WS2 (P63/mmc), Hf on W's site, in the growth that favours it most
functional: ML-r2SCAN+rVV10 with HSE06 band edges
remark: further charges may be stable
ΔEf(q = -1) with the Fermi energy at the VBM: 2.5 eV

BiInO3 (Pna21), interstitial H, in the growth that favours it most
functional: ML-r2SCAN with HSE06 band edges
remark: further charges may be stable
ΔEf(q = -1) with the Fermi energy at the VBM: 4.7 eV

Bi2CaBa2 (Cmc21), H interstitial defect, in the growth that favours it most
functional: ML-r2SCAN+rVV10 with HSE06 band edges
remark: further charges may be stable
ΔEf(q = -1) with the Fermi energy at the VBM: 1.8 eV

Ag4ZrSe4 (I-42m), Zr on Se's site, in the growth that favours it most
functional: ML-r2SCAN with HSE06 band edges
remark: further charges may be stable
ΔEf(q = -1) with the Fermi energy at the VBM: 6.1 eV

orthorhombic ZnCu2SiS4, Al substituting for Si, in the growth that favours it most
functional: ML-r2SCAN with HSE06 band edges
remark: further charges may be stable
ΔEf(q = -1) with the Fermi energy at the VBM: 1.2 eV

BaSO4 (Pnma), F on O's site, in the growth that favours it most
functional: ML-r2SCAN with HSE06 band edges
remark: further charges may be stable
ΔEf(q = -1) with the Fermi energy at the VBM: 4.8 eV

Ge2SSe (Pm), interstitial H, in the growth that favours it most
functional: ML-r2SCAN+rVV10 with HSE06 band edges
remark: further charges may be stable
ΔEf(q = -1) with the Fermi energy at the VBM: 1.9 eV

Zn4O9As2 (P21/c), vanadium substituting for O, in the growth that favours it most
functional: ML-r2SCAN with HSE06 band edges
remark: further charges may be stable
ΔEf(q = -1) with the Fermi energy at the VBM: 8.1 eV

ZrAg2K2S4 (C222), Zr vacancy, in the growth that favours it most
functional: ML-r2SCAN+rVV10 with HSE06 band edges
remark: further charges may be stable
ΔEf(q = -1) with the Fermi energy at the VBM: 3.7 eV

Ga3AsP2 (Cc), Ga vacancy, in the growth that favours it most
functional: ML-r2SCAN+rVV10 with HSE06 band edges
remark: further charges may be stable
ΔEf(q = -1) with the Fermi energy at the VBM: 4.0 eV

Ga7InP8 (F-43m), C substituting for P, in the growth that favours it most
functional: ML-r2SCAN with HSE06 band edges
remark: further charges may be stable
ΔEf(q = -1) with the Fermi energy at the VBM: 2.5 eV

GaAs (P63mc), Si substituting for Ga, in the growth that favours it most
functional: ML-r2SCAN with HSE06 band edges
remark: further charges may be stable
ΔEf(q = -1) with the Fermi energy at the VBM: 3.0 eV